Approximate values from a learned model for possibly hypothetical materials.

ML-r2SCAN+rVV10 gives the (102) GaCu2AsSe4 surface [I-42m] a surface formation energy of 0.39 J m-2.

an ML model of a dielectric-dependent hybrid + spin-orbit coupling gives the interface of β-Al0.5In0.5GaO3 with β-AlGaO3, (001) orientation, at the in-plane lattice constant of β-Al0.75Ga1.25O3 (remark: this method failed a lab check) a valence band offset of β-Al0.5In0.5GaO3 with respect to β-AlGaO3 of 0.44 eV.

ML-r2SCAN+rVV10 predicts that ZnO (10-10) (P6_3mc) on CaIn2P2 (10-10) (P6_3/mmc) (remark: this method failed a lab check) has an interface separation energy of 0.98 J m-2.

ML-r2SCAN predicts that the (110) Ru2VSc surface [Fm-3m] has a surface formation energy of 2.37 J m-2.

ML-r2SCAN+rVV10 gives Pt (001) deposited on Ti2N (111) (remark: this method failed a lab check) a work of interfacial separation per unit area of 4.70 J m-2.

ML-HSE06 + spin-orbit coupling gives the interface of AlP0.0625Sb0.9375 with AlSb, (001) orientation, at the in-plane lattice constant of GaSb (remark: this method failed a lab check) a conduction band offset of AlSb with respect to AlP0.0625Sb0.9375 of 0.04 eV.

ML-HSE06 + spin-orbit coupling gives the interface of Zn0.125Cd0.5Mg0.375S0.4375Se0.5625 with Al0.6875Ga0.3125As0.5625Sb0.4375, (001) orientation, at the in-plane lattice constant of In0.9375Ga0.0625P (remark: this method failed a lab check) a valence band offset of Zn0.125Cd0.5Mg0.375S0.4375Se0.5625 with respect to Al0.6875Ga0.3125As0.5625Sb0.4375 of -1.57 eV.

ML-r2SCAN predicts that ZnN2H4Te [P2_1] (temperature: 300) has an isotopically pure average lattice thermal conductivity at 300 K (r2SCAN, BTE) of 3.20 W/mK.